compound	space group	functional	bulk modulus [GPa]
monoclinic Sc2CoSbAs2	No. 12	ML-PBEsol	97
orthorhombic AsP	No. 41	ML-r2SCAN+rVV10	30.3